Rough figures, taken from calculations and perturbed at random

α-Al2O3 (R-3c), hafnium atom occupying an aluminum lattice site complexed with a hafnium atom occupying an aluminum lattice site; approximate HSE; binding energy of the complex (energy released on pairing) for Hf_Al′ + Hf_Al^× -> (Hf_Al-Hf_Al)′ 1.94 eV
diamond-cubic Ge (Fd-3m), Ga on Ge's site next to S on Ge's site; approximate HSE; binding energy of the complex (energy released on pairing) for Ga_Ge′ + S_Ge^•• -> (Ga_Ge-S_Ge)^• 0.73 eV
monoclinic HfO2 (P21/c), interstitial O next to interstitial O; approximate HSE; binding energy of the complex (energy released on pairing) for O_i′′ + O_i^× -> (O_i-O_i)′′ 0.26 eV
CuAu-I ordered InGaAs2 (P-4m2), Sn on In's site next to interstitial H, an ordered alloy; approximate HSE; E(2+/0) - E_VBM 0.24 eV
monoclinic ordered Hf0.5Zr0.5O2 (Pc), oxygen-site vacancy complexed with a hydrogen interstitial defect, chemically ordered alloy; approximate HSE (remark: the atom fills the vacancy); E_CBM - E(1+/1-) 0.13 eV
tetragonal SnO (P4/nmm), diffusion of interstitial silicon, +2 charge state; approximate r²SCAN (remark: r2SCAN's barrier changed by +0.76 eV from the smaller supercell to the larger, so it may not be converged in the cell's size; The r2SCAN search in 216 sites also met a path whose top is at only about 1.3 eV); ΔE_m for migration in the (0 0 1) plane 1.8 eV
α-quartz GeO2 (P3121), nitrogen atom occupying an oxygen lattice site complexed with an oxygen-site vacancy; approximate HSE (remark: N_O–v_O(+1) has rearranged away from the named sites); binding energy of the complex (energy released on pairing) for N_O^× + V_O^• -> (N_O-V_O)^• 2.8 eV
zircon-type ZrSiO4, nitrogen atom occupying an oxygen lattice site complexed with an yttrium atom occupying a zirconium lattice site; approximate HSE; binding energy of the complex (energy released on pairing) for neutral pair from neutral constituents 1.85 eV